| crystal | symmetry | case | theory | remark | result |
|---|---|---|---|---|---|
| La3Y3Ge2Ru2O14 | Fmmm | - | ML-r2SCAN+U | - | bulk elastic modulus 158 GPa |
| Cs4 Ge1 H4 N2 O3 | P21/c | - | ML-HSE06 hybrid DFT | - | predicted energy gap 4.2 eV |
| Cs1 Sc2 Te4 | R-3m | - | ML-r2SCAN meta-GGA | - | enthalpy of formation -1.3 eV atom⁻¹ |
| Co3 Fe3 Mn1 Rh1 | P4/mbm | - | ML-r2SCAN meta-GGA | - | modulus of elasticity in shear 101 GPa |
| C8 Ta5 Ti3 Y2 | C2/m | - | ML-DFT (PBEsol) | - | intrinsic resistivity at 300 K 36 μΩ-cm |
| C20H30FeN16O4S2 | P-1 | - | ML-r2SCAN+rVV10 | - | modulus of elasticity in shear 7 GPa |
| Hg0.0625Zn0.9375S0.6875Te0.3125/Ge on GaAs(001) | - | - | ML-HSE06 + SOC | this method failed a lab check | valence band offset Ev(first layer) − Ev(second layer) -1.1 eV |
| Ir4 Mg1 Tm3 | R-3m | - | ML-r2SCAN meta-GGA | 4f levels left out | predicted energy gap 0.0 eV |
| (211)-oriented D03 copper(I) antimonide surface | - | - | ML-r2SCAN meta-GGA | - | WF 4.6 eV |
| Cl in Ta at 550 K | - | - | ML-r2SCAN meta-GGA | - | free energy change per solute atom on segregation from the bulk to grain boundaries -1.9 eV |
| Mo2 Nb3 S18 W4 | Cm | - | ML-r2SCAN+rVV10 | - | plasma energy ħω_p 1.2 eV |
| Ta0.6Ga0.4O2.1 on a GaN substrate | - | - | ML-r2SCAN with hybrid band edges | a learned potential made the glass; this method failed a lab check | conduction-edge offset (insulator relative to the semiconductor) 1.6 eV |
| Ru(0001)/monolayer GaTe contact | - | - | ML-r2SCAN+rVV10 with HSE06 band edges | this method failed a lab check | electron injection barrier 0.7 eV |
| ScTi2Ir2 | I4/mmm | (110) surface | ML-r2SCAN meta-GGA | - | surface energy γ 1.8 J/m2 |
| Na1 O2 P1 | P63/mmc | - | ML-r2SCAN+rVV10, quasi-harmonic to first order | - | r2SCAN-calculated average linear thermal expansivity at room temperature 25 ×10⁻⁶ K⁻¹ |
| amorphous Zr7Ge14Te67Se12 | - | - | ML-r2SCAN+rVV10 | a learned potential made the glass | Young's modulus E 20 GPa |
| junction between PbTiO3 and BaxSr1−xZrO3 (x = 0.5) on PbZrO3(001) | - | - | an ML model of a dielectric-dependent hybrid + SOC | this method failed a lab check | valence band offset Ev(first layer) − Ev(second layer) 1.4 eV |
| Rb2 Se2 | P-62m | substitutional nitrogen on the selenium site (N_Se) | ML-DD-RSH-CAM | further charges may be stable | (0/1-) CTL above the VBM 2.9 eV |
| Sr2YPt9 | R-3m | - | ML-DFT-LDA | - | modulus of elasticity in shear 70 GPa |
| Fe2 N1 Ti4 | Fd-3m | - | ML-r2SCAN meta-GGA | - | bulk elastic modulus 163 GPa |
| C12 Ca5 O22 Zr4 | R3 | temperature: 300 | ML-r2SCAN meta-GGA | - | κL (avg., isotopically pure, 300 K, r2SCAN-BTE) 1.3 W m⁻¹ K⁻¹ |
| Os(0001)/monolayer Bi2Se3 contact | - | - | ML-r2SCAN+rVV10 | - | unrelaxed interfacial cleavage energy 2.6 J/m2 |
| bilayer VSe2Br2 | - | - | ML-r2SCAN+rVV10 | this method failed a lab check | ideal work of separation 0.23 J/m2 |
| (210)-oriented Cu1 Si1 Zr1 surface | Pnma | - | ML-r2SCAN meta-GGA | - | surface energy γ 1.8 J/m2 |